Estimated by a model fitted to DFT

compound; symmetry; system; theory; remark; result
monoclinic hafnium oxide; P21/c; B-Zr pair (B_Hf–Zr_Hf); estimated HSE06; shallow levels aren't counted; E(-1/0) - E_VBM 0.97 eV
4H-silicon carbide; -; Bi-Sc pair (Bi_Si–Sc_Si); ML-predicted HSE06; shallow levels aren't counted; E(-2/0) - E_VBM 2.77 eV
HfZrO4; Pc; Sc on Zr's site next to Y on Hf's site, an ordered alloy; surrogate HSE06; shallow levels aren't counted; E(-2/0) - E_VBM 1.15 eV
monoclinic zirconia; -; Li-Te pair (Li_Zr–Te_O); surrogate HSE06; shallow levels aren't counted; E(+1/+3) - E_VBM 1.62 eV